AgIn<sub>23</sub>Sb<sub>8</sub>S<sub>48</sub> [Pm] was studied in ML-HSEsol, where its predicted E<sub>gap</sub> equals 1.36 eV.

Interstitial B in Ge3SiO8 [Cmmm] was studied in an ML model of the study of a defect (r2SCAN, against HSE06's band edges) (remark: further charges may be stable), where its defect formation energy at mid-gap under the most favorable growth conditions equals 2.23 eV.

Within ML-DFT (r2SCAN), the (100) surface of Ge3As3P [I213] is found to have an IP of 5.14 eV.

NiPtO<sub>3</sub> [I4/mcm] was studied in ML-DFT (r2SCAN), where its G-modulus equals 80 GPa.

Within ML-r2SCAN on a learned potential's paths, Al<sub>i</sub> migration in Al<sub>3</sub>Fe<sub>5</sub>Ge<sub>3</sub> [R-3] (path: the easiest) is found to have an E<sub>m</sub> of 0.64 eV.

Ca<sub>2</sub>MgBr<sub>6</sub> [C2/m] was studied in ML-hybrid DFT (HSE06), where its predicted E<sub>gap</sub> equals 5.48 eV.

Within ML-DFT (r2SCAN), Gd<sub>7</sub>YO<sub>12</sub> [I2<sub>1</sub>2<sub>1</sub>2<sub>1</sub>] is found to have a hole effective mass m<sub>h</sub>* of 6.2 m_0.

Arsenic on the yttrium site in YIn<sub>5</sub>As<sub>6</sub> [Cm] was studied in ML-hybrid DFT (HSE06) (remark: further charges may be stable), where its ε(0/-) − E<sub>v</sub> equals 1.07 eV.

Within ML-DFT (r2SCAN), the a-Al<sub>2</sub>O<sub>3</sub>/Be<sub>3</sub>Mg interface (remark: a learned potential made the glass; this method failed a lab check) is found to have a WF_eff of 3.42 eV.

Within ML-DFT (r2SCAN), NbGe [Imma] is found to have a plasma energy of 3.34 eV.

HoAgSe<sub>2</sub> [P2<sub>1</sub>2<sub>1</sub>2<sub>1</sub>] was studied in ML-hybrid DFT (HSE06) (remark: 4f levels left out), where its predicted E<sub>gap</sub> equals 2.06 eV.

Within ML-r2SCAN on a learned potential's paths, tellurium vacancy migration in Ba<sub>2</sub>CrNbTe<sub>6</sub> [C2/m] (ion charge: -2, path: the easiest) is found to have an E<sub>m</sub> of 0.77 eV.

Within an ML model of a learned potential, amorphous La<sub>25.2</sub>Si<sub>9.9</sub>Y<sub>6.2</sub>O<sub>42.3</sub>N<sub>16.4</sub> is found to have a specific mass of 5.41 g/cm^3.

Zirconium on the dysprosium site in double perovskite Sr<sub>2</sub>DyNbO<sub>6</sub> was studied in ML-r2SCAN with HSE06 band edges (remark: further charges may be stable; 4f levels left out), where its ε(+/0) − E<sub>v</sub> equals 4.41 eV.

The (041) surface of MnFe2Ge3 [Cmmm] was studied in ML-DFT (r2SCAN), where its surface energy equals 1.42 J/m².

Within ML-r2SCAN+rVV10, amorphous arsenic-tellurium-selenium (15 at.% As, 60 at.% Te and 25 at.% Se) (remark: a learned potential made the glass) is found to have a formation energy relative to the pure elements of 0.09 eV per atom.